* triclinic AuAlTe2 [P-1]: ML-r²SCAN, without spin-orbit coupling, over all directions average electron effective mass 0.37 m0
* orthorhombic Ga2Se5 [Pnnm]: ML-HSE06+D3 ε(0) 15.7
* monoclinic SrGaTaO5 [C2/c]: ML-r²SCAN average electron effective mass 0.86 m0
* triclinic SnSiO4 [P-1], interstitial oxygen: ML-HSE06 (remark: further charges may be stable) donor level (1+/0) above Ev 1.35 eV
* C16H12TiO12 [P-1], (1-10) surface, from the bulk band edges: ML-r²SCAN+rVV10 E_vac − E_VBM 6.31 eV
* hexagonal Cs2MoO6 [P63mc]: ML-r²SCAN+U+rVV10 hole mass 17.2 m0
* a-Al63Sb8Se29: ML-r²SCAN (remark: a learned potential made the glass) static k value 12.6
* amorphous 63SiO2·26.7Y2O3·10.3Ta2O5: ML-HSE06 (remark: a learned potential made the glass) estimated energy gap including band tails 5.33 eV
* monoclinic SrHI3O9 [P21/c]: ML-r²SCAN estimated E_gap 3.97 eV
* RhErS3 [Pnma], Er vacancy, in the growth that favours it most: ML-r²SCAN with HSE06 band edges (remark: further charges may be stable) defect formation energy at mid-gap 1.86 eV
* orthorhombic InSb(As2O7)2 [Pna21], neutral missing oxygen atom, μ_O at the O-rich limit: ML-r²SCAN E_form 1.94 eV
* 1L GaS/PtTe interface: ML-r²SCAN+rVV10 with HSE06 band edges (remark: this method failed a lab check) Schottky barrier to the conduction band 1.18 eV
* InSCl [F-43m], (110) surface, from the bulk band edges: ML-HSE06 E_vac − E_VBM 7.69 eV
* Ni3Sb/H-terminated diamond(110) stack: ML-r²SCAN with HSE06 band edges (remark: this method failed a lab check) Schottky barrier to the conduction band 4.91 eV
* amorphous Al44B37Si19 oxynitride with 50% N: ML-r²SCAN (remark: a learned potential made the glass) static k value 7.42
* KTaO3/AgTaO3 on SrHfO3(001): an ML model of a dielectric-dependent hybrid + spin-orbit coupling (remark: this method failed a lab check) conduction band lineup (AgTaO3 measured from KTaO3) 0.13 eV
* monoclinic Mn3Fe7Si3Ni3 [C2/m]: ML-r²SCAN ωp 3.53 eV
* orthorhombic Sn2(TeO3)Br2 [Pccn], vacancy-mediated bromine self-diffusion, ion charge: -1, path: the easiest: ML-HSE06 on a learned potential's paths activation barrier for hopping 0.54 eV
* amorphous ZrO2/Tc3Ag interface: ML-r²SCAN (remark: a learned potential made the glass) unrelaxed W_sep 1.24 J/m2
* GaAs1−xPx (x = 0.25)–Hg0.125Cd0.875S0.9375Se0.0625 heterointerface (substrate: GaAs(001)): ML-HSE06 + spin-orbit coupling (remark: this method failed a lab check) valence band lineup (GaAs0.75P0.25 measured from Hg0.125Cd0.875S0.9375Se0.0625) 1.06 eV
* rhombohedral RbTbO2 [R-3m], (01-12) slab: ML-r²SCAN specific surface energy 0.66 J/m2
* orthorhombic ZrNbZnN [Cmcm]: ML-r²SCAN ωp 2.87 eV
* NbB/GaAs(001) stack: ML-r²SCAN interfacial energy 1.60 J/m2
* amorphous Ti81Y19 oxide: ML-r²SCAN+rVV10 (remark: a learned potential made the glass) volumetric mass density 4.23 g/cm³
* cubic Ca4Al6O12Se [I-43m]: ML-r²SCAN bulk modulus K 96 GPa
* trigonal Hf3Rh2N2 [P-3m1], (0001) slab: ML-r²SCAN workfunction 4.32 eV
* orthorhombic BaBiO(GaO3) [Pnma], (001) slab: ML-r²SCAN specific surface energy 0.47 J/m2
* YPd3(100) (Pm-3m)/TbZn(111) (Pm-3m) interface, coincidence cell 2: ML-r²SCAN+rVV10 (remark: this method failed a lab check) work per unit area to separate the interface into two free surfaces 3.86 J/m2
* MgSnP2 [I-42d], P on Mg's site: ML-HSE06 (remark: further charges may be stable) donor level (1+/0) above Ev 1.40 eV
* orthorhombic Y3Zn2Al3 [Cmcm]: ML-r²SCAN estimated E_gap 0.00 eV
* tungsten containing dissolved boron at 550 kelvin: ML-r²SCAN segregation free energy at grain boundaries (ΔF_seg) -3.41 eV
* LaScO3/Ba0.5Sr0.5HfO3 on LSAT(001): an ML model of a dielectric-dependent hybrid + spin-orbit coupling (remark: this method failed a lab check) valence band lineup (LaScO3 measured from Ba0.5Sr0.5HfO3) 0.51 eV